crystal & symmetry & system & theory & remark & result \\
\hline
crystalline Rh$_{3}$Ti/amorphous HfO$_{2}$, interfacial oxygen 4.5 nm⁻² & - & - & ML-DFT (r2SCAN) & a learned potential made the glass; this method failed a lab check & effective work function 4.91 eV \\
Cd$_{2}$B$_{4}$WF$_{22}$ & #12 & - & ML-r2SCAN and r2SCAN+rVV10 & - & electronic permittivity 2.11 \\
GaIn$_{3}$P$_{4}$ & #215 & - & ML-DFT (r2SCAN) & - & mean linear thermal expansion at 300 K 5.2 ppm/K \\
Ti$_{3}$O$_{4}$N$_{2}$H$_{2}$ & #2 & - & ML-r2SCAN+rVV10 & without LO-TO splitting & highest zone-center phonon 3603 cm-1 \\
Li$_{4}$Ga$_{4}$SnGe$_{3}$ & #58 & - & ML-DFT (r2SCAN) & - & hole mass 0.202 m_e \\
Cs$_{4}$NiPdAs$_{4}$ & #156 & - & ML-DFT (r2SCAN) & - & bulk modulus 20.5 GPa \\
Pt$_{3}$Sn(111) coating on NaCl(001) (rock salt structure) & - & - & ML-r2SCAN+rVV10 & this method failed a lab check & work of separation 0.42 J/m² \\
Ti$_{2}$SnO$_{5}$ & #12 & (20$\bar{1}$) facet, from the bulk band edges & ML-DFT (r2SCAN) & - & ionization potential 5.22 eV \\
Cs$_{2}$Te$_{3}$ & #62 & (010) facet, from the bulk band edges & ML-r2SCAN+rVV10 & - & ionization potential 3.58 eV \\
diamond(001) contacted by Hf$_{3}$Rh$_{5}$ & - & - & ML-DFT (r2SCAN) & - & interface energy 4.12 J/m² \\
Tl$_{3}$YI$_{6}$ & #5 & - & ML-r2SCAN+rVV10 & - & hole mass 0.87 m_e \\
BaTiO$_{3}$(110) (P4mm)/BaSb$_{2}$O$_{6}$(10$\bar{1}$2) (P$\bar{3}$1m) interface, fit 3 & - & - & ML-r2SCAN+rVV10 with HSE06 band edges & - & valence offset (film less substrate) 1.17 eV \\